Predictions of a model fitted to DFT for materials that may not exist (not calculations):

- C₄H₅CdN₂O₄P in P2₁/c, no. 14: ML-HSE06 predicted band gap 4.8 eV
- Ni₂Hf₄S in C2/m, no. 12: ML-HSE06 predicted band gap 0.0 eV
- Zn₂AsI in R-3m, no. 166: ML-DD-r2SCANH with spin-orbit coupling predicted band gap 1.9 eV
- NaONiGe in Amm2, no. 38: ML-HSE06 predicted band gap 0.0 eV
- Ce₂UK₂S₆ in C2/m, no. 12: ML-HSE06 predicted band gap 2.5 eV
- V₂LaSrCsO₈ in R3m, no. 160: ML-G0W0 with spin-orbit coupling predicted band gap 6.0 eV
- Ca4Zr2TcSeO12 in C2/m: ML-HSE06 predicted band gap 2.2 eV
- YSr₃NaO₆ in R-3c, no. 167: ML-HSE06 predicted band gap 3.5 eV
- AgGaCl₄ (silver tetrachlorogallate) in P2₁/c, no. 14: ML-HSE06 predicted band gap 4.4 eV
- Ti3Si5O16 in P1: ML-HSE06 predicted band gap 5.1 eV
- K2Ni2Si2O7 in P-31m: ML-HSE06 predicted band gap 5.6 eV
- KPMg₂S in Immm, no. 71: ML-HSE06 predicted band gap 2.7 eV
- Mo₆Tl₂AsP₃O₂₈ in P2₁2₁2₁, no. 19: ML-HSE06 predicted band gap 3.7 eV
- Ac₃NaGeS₃ in Pm-3m, no. 221: ML-HSE06 predicted band gap 0.0 eV
- K₆OBr₂Cl₂ in C2/m, no. 12: ML-HSE06 predicted band gap 2.8 eV
- Ca₂Sr₂Ra₂CsH₅S₄ in I4/mmm, no. 139: ML-DD-RSH-CAM with spin-orbit coupling predicted band gap 4.3 eV
- Ti₄N₄F in I4/mmm, no. 139: ML-HSE06 predicted band gap 0.0 eV
- SnCr₆Ca₂Ge₃Te₁₆ in P2₁, no. 4: ML-G0W0 with spin-orbit coupling predicted band gap 0.7 eV
- C₁₈H₄₂O₂OsP₂ in P-1, no. 2: ML-HSE06 predicted band gap 3.9 eV
- AlGaMgS₄ in Cmmm, no. 65: ML-HSE06+D3 predicted band gap 2.6 eV
- BaSrNi₂O₆ in P2₁/m, no. 11: ML-HSE06 predicted band gap 3.0 eV
- Ti₂ZrSr₃O₉ in I4/mmm, no. 139: ML-DD-r2SCANH with spin-orbit coupling predicted band gap 4.2 eV
- NpNiRbO₆ in C2, no. 5: ML-HSE06 predicted band gap 2.6 eV
- Cd₃CaF₈ in Pm-3m, no. 221: ML-HSE06 predicted band gap 5.9 eV
- La₂BaO₄ in I-42d, no. 122: ML-HSE06 predicted band gap 5.0 eV
- C₇Se₇N₄Cl₄F₆ in P-1, no. 2: ML-HSE06 predicted band gap 1.6 eV
- Zr₃HfBN₃ in Pm-3m, no. 221: ML-HSE06 predicted band gap 0.0 eV
- ReRb₂Br₅F in I4mm, no. 107: ML-HSE06 predicted band gap 2.8 eV
- MgCuCsSe₃ in P42₁2, no. 90: ML-HSE06 predicted band gap 1.3 eV
- GaNbO₄ (gallium niobate) in P2₁/c, no. 14: ML-HSE06 predicted band gap 3.5 eV
- HfGe₄O₁₀ in Pbcn, no. 60: ML-HSE06 predicted band gap 4.5 eV
- ULi₃N₃ in I4mm, no. 107: ML-GW (G₀W₀@r2SCAN) predicted band gap 2.2 eV